Estimated by a model fitted to DFT

crystal; functional; remark; work of separation [J/m²]
KH(100)/AlInP₂(001) [zincblende (100)] interface; surrogate r2SCAN+rVV10; -; 0.86
BaNbO₃(110)/CrN(100) interface; surrogate r2SCAN+rVV10; this method failed a lab check: work of separation; 1.35
NbSi₂(101̄1)/Ti₂AlC(0001) interface; surrogate r2SCAN+rVV10; -; 4.3
Ni₃S₂(101̄1)/SrTiN₂(001) interface; surrogate r2SCAN+rVV10; this method failed a lab check: work of separation; 1.64
P63/mmc AlTi4N3(0001) on P63/mmc Na3As(0001); surrogate r2SCAN+rVV10; this method failed a lab check: work of separation; 1
Li₃Sb(111)/Ga₄GeO₈(201̄) interface; surrogate r2SCAN+rVV10; -; 1.05
monoclinic MoO₂(100)/Bi₃Se₄(0001) interface; surrogate r2SCAN+rVV10; -; 0.71
Zn(0001)/TbN(100) interface; surrogate r2SCAN+rVV10; this method failed a lab check: work of separation; 1.13
PaN(111)/CaTi₂O₄(010) interface; surrogate r2SCAN+rVV10; -; 3.18
LaZn(110)/Au(110) interface; surrogate r2SCAN+rVV10; -; 3.1
Hf₃Ge(110)/HfO₂(010) (Pbca) interface; surrogate r2SCAN+rVV10; this method failed a lab check: work of separation; 3.36
P6/mmm HfB2(11-20) on Pnma TaVO5(101); surrogate r2SCAN+rVV10; this method failed a lab check: work of separation; 1.79